# Approximate values from a learned model (not simulated directly)

ML-DFT-r2SCAN run on a-Al₂O₃ with a Rh₃Cr metal gate (remark: a learned potential made the glass) finished: unrelaxed interfacial separation energy per unit area = 1.54 J m⁻²
ML-DFT-r2SCAN run on tetragonal Al₈Pd (I4/mmm, #139), (411) facet finished: WF = 4.21 eV
ML-r²SCAN with hybrid band edges run on amorphous Al0.5Dy0.5O1.29N0.14 on InGaP2 (remark: a learned potential made the glass; this method failed a lab check; 4f levels left out) finished: CBO (Al₀.₅Dy₀.₅O₁.₂₉N₀.₁₄ relative to InGaP₂) = 1.92 eV
ML-DFT-r2SCAN run on orthorhombic H₄CGe₂ (Pbam, #55) finished: ΔEf = 0.07 eV per atom
an ML model of a dielectric-dependent hybrid + spin-orbit coupling run on β-Ga₂O₃/β-Al₀.₂₅In₀.₅Ga₁.₂₅O₃ heterostructure on a (010) β-Al₀.₅Ga₁.₅O₃ substrate (remark: this method failed a lab check) finished: Ev(β-Ga₂O₃) - Ev(β-Al₀.₂₅In₀.₅Ga₁.₂₅O₃) = -0.20 eV
ML-r²SCAN+rVV10 run on triclinic Si₆H₁₂O₁₄P₂Zn (P1̄, #2) finished: ΔEf = -1.68 eV per atom
ML-DFT-r2SCAN run on cubic MgCa₄B₃N₆ (Im3̄m, #229) finished: incompressibility = 103 GPa
ML-r²SCAN+U and PBEsol+U run on monoclinic MnH₂CPO₆ (C2/m, #12) finished: εs = 6.25
ML-r²SCAN+rVV10 run on orthorhombic Sb₂Te₂S (Pnma, #62), (101) facet, from the bulk band edges finished: IP = 5.01 eV
ML-r²SCAN+rVV10 run on orthorhombic VK₃Se₄ (Pnma, #62) finished: incompressibility = 20.3 GPa
ML-DFT-r2SCAN run on In (I4/mmm), dilute Cu solute finished: solution energy relative to the elemental solute = 0.77 eV
ML-r²SCAN+rVV10 run on LiBaBeSi (Cmcm), (100) surface finished: surface energy γ = 0.66 J m⁻²
ML-DFT-r2SCAN run on Ba2LuO5 (C2/c) finished: estimated VBM–CBM gap = 0.77 eV
ML-r²SCAN+rVV10 run on Ge₂₄.₅Sc₁₀.₆Ca₂.₆O₅₁.₇N₁₀.₆ glass (remark: a learned potential made the glass) finished: Young's modulus of elasticity = 94 GPa
ML-r²SCAN+U run on triclinic Fe₅TiPa₆O₂₄ (P1, #1) finished: electron band mass = 15.5 mₑ
ML-DFT-r2SCAN run on rhombohedral W₇In₈Se₁₄S₈ (R3, #146), (112̄0) facet finished: IP = 5.00 eV
ML-r²SCAN+rVV10 with HSE06 band edges run on monolayer MoSSe (Se side down) on TiSe2 (remark: this method failed a lab check) finished: Schottky barrier to the conduction band = 1.67 eV
ML-r²SCAN+rVV10 run on BL Cd(OH)₂ (remark: this method failed a lab check) finished: work of adhesion (Wad) = 0.549 J m⁻²
ML-DFT-r2SCAN run on cubic V₂Ni₅CaO₁₂ (Pn3̄, #201), (111) facet finished: surface energy γ = 1.25 J m⁻²
ML-DFT-r2SCAN run on tetragonal Hg₂AgYF₈ (I4̄m2, #119) finished: estimated VBM–CBM gap = 0.93 eV
ML-r²SCAN+U run on cubic Fe₃CaRb₄F₁₂ (Im3̄m, #229) finished: estimated VBM–CBM gap = 3.43 eV
ML-DFT-r2SCAN run on monoclinic PdRhGe₂ (P2₁/m, #11), (110) facet finished: surface energy γ = 1.34 J m⁻²
ML-DFT-HSE06 run on MgB2Te4O16 (C2/c) finished: estimated VBM–CBM gap = 3.51 eV
ML-DFT-r2SCAN run on monoclinic AlLiK₂As₂ (P2₁/c, #14) finished: optical dielectric constant calculated with r2SCAN = 6.03